ML-r²SCAN+rVV10 with HSE06 band edges gives monolayer MoSe2 on Pb(110) (remark: this method failed a lab check) an n-type Schottky barrier height of 0.5 eV.

ML-r²SCAN+rVV10 with HSE06 band edges gives the Ir (111)/BiOBr monolayer contact (remark: this method failed a lab check) an n-type Schottky barrier height of 0.0 eV.

ML-r²SCAN+rVV10 with HSE06 band edges gives monolayer SnSe2 on Ir(110) (remark: this method failed a lab check) an n-type Schottky barrier height of 0.3 eV.

ML-r²SCAN+rVV10 with HSE06 band edges gives the 1T-TaSe₂/WSi₂N₄ monolayer contact (remark: this method failed a lab check) an n-type Schottky barrier height of 2.0 eV.

ML-r²SCAN+rVV10 with HSE06 band edges predicts that the TiTe₂/GeSe monolayer contact (remark: this method failed a lab check) has an n-type Schottky barrier height of 1.6 eV.

ML-r²SCAN+rVV10 with HSE06 band edges predicts that the ZrSiS/h-BN monolayer contact (remark: this method failed a lab check) has an n-type Schottky barrier height of 3.7 eV.

ML-r²SCAN+rVV10 with HSE06 band edges predicts that the Pd (111)/WSSe monolayer (Se side down) contact (remark: this method failed a lab check) has an n-type Schottky barrier height of 1.3 eV.

ML-r²SCAN+rVV10 with HSE06 band edges predicts that the Pd (111)/PbI₂ monolayer contact (remark: this method failed a lab check) has an n-type Schottky barrier height of 0.7 eV.

ML-r²SCAN+rVV10 with HSE06 band edges gives the As (011̄2)/Bi₂Te₃ monolayer contact (remark: this method failed a lab check) an n-type Schottky barrier height of -0.5 eV.

ML-r²SCAN+rVV10 with HSE06 band edges gives monolayer ZrNCl on Cr(100) (remark: this method failed a lab check) an n-type Schottky barrier height of -0.2 eV.

ML-r²SCAN+rVV10 with HSE06 band edges gives the TiC (100)/GeSe monolayer contact (remark: this method failed a lab check) an n-type Schottky barrier height of 1.2 eV.

ML-r²SCAN+rVV10 with HSE06 band edges predicts that monolayer MoSi2N4 on RuO2(110) (remark: this method failed a lab check) has an n-type Schottky barrier height of 1.5 eV.

ML-r²SCAN+rVV10 with HSE06 band edges gives monolayer Sb2Te3 on V(110) (remark: this method failed a lab check) an n-type Schottky barrier height of -0.2 eV.

ML-r²SCAN+rVV10 with HSE06 band edges predicts that monolayer ZrNCl on IrTe2 (remark: this method failed a lab check) has an n-type Schottky barrier height of 0.5 eV.

ML-r²SCAN+rVV10 with HSE06 band edges predicts that the NiTe₂/PtTe₂ monolayer contact (remark: this method failed a lab check) has an n-type Schottky barrier height of 0.6 eV.

ML-r²SCAN+rVV10 with HSE06 band edges predicts that monolayer WSSe (S side down) on Pd(110) (remark: this method failed a lab check) has an n-type Schottky barrier height of 0.9 eV.

ML-r²SCAN+rVV10 with HSE06 band edges gives the 1T-TaS₂/BiOBr monolayer contact (remark: this method failed a lab check) an n-type Schottky barrier height of 0.4 eV.

ML-r²SCAN+rVV10 with HSE06 band edges predicts that the Pt (110)/arsenene monolayer contact (remark: this method failed a lab check) has an n-type Schottky barrier height of 0.9 eV.

ML-r²SCAN+rVV10 with HSE06 band edges gives the IrTe₂/GaTe monolayer contact (remark: this method failed a lab check) an n-type Schottky barrier height of 1.1 eV.

ML-r²SCAN+rVV10 with HSE06 band edges gives the Ag (111)/WSe₂ monolayer contact (remark: this method failed a lab check) an n-type Schottky barrier height of 0.5 eV.

ML-r²SCAN+rVV10 with HSE06 band edges predicts that the Nb (110)/WSi₂N₄ monolayer contact (remark: this method failed a lab check) has an n-type Schottky barrier height of 0.5 eV.

ML-r²SCAN+rVV10 with HSE06 band edges gives monolayer Bi2Se3 on VS2 (remark: this method failed a lab check) an n-type Schottky barrier height of 0.1 eV.

ML-r²SCAN+rVV10 with HSE06 band edges gives the Tl (0001)/phosphorene monolayer contact (remark: this method failed a lab check) an n-type Schottky barrier height of 0.3 eV.

ML-r²SCAN+rVV10 with HSE06 band edges predicts that the TiC (100)/SnO monolayer contact (remark: this method failed a lab check) has an n-type Schottky barrier height of 1.6 eV.